Estimates, from a fitted model

Columns: ML-estimated characteristic Debye temperature [kelvins]; ML-estimated enthalpy of formation [eV/atom]; ML-estimated volume per atom [Å³]; ML-estimated thermal conductivity k [W/m·K]
TiIn0.8Pb0.2Rh: 284 -0.58 17.19 2.39
EuCdSi3: 312 -0.34 21.0 11.5
Na2AuH4: 226 -0.16 13.90 2.20
Ta0.4W0.6B2: 603 -0.43 8.77 42.7
NiB2: 743 -0.15 7.75 49.6
TiInTeSe: 185 -0.77 24.8 0.93
In14Rh3: 199 -0.27 22.5 19.0
ScCdCu4: 314 -0.23 14.55 48.3
Ta0.95Hf0.05P2: 499 -0.75 15.60 10.9
K2Mn3N24: 274 0.33 14.91 2.53
Ca8FeH12C6S8Br9 (P2/c): 228 -1.10 19.56 1.45
NdAl8Ni4 (I4/mmm): 506 -0.56 14.99 25.5
Mg0.5PRh1.25Sc0.5: 350 -1.06 14.79 10.0
Cd0.94Be0.06GeP2 (I-42d): 345 -0.18 22.0 7.9
NdGe2S: 292 -1.10 21.5 13.0
RbHf2Se2: 206 -1.25 24.2 6.8